# ML estimates (not simulated directly)

Ba2MnSnO6 (R3) by ML-HSE06, on the structure from r2SCAN -> electronic dielectric constant 5.02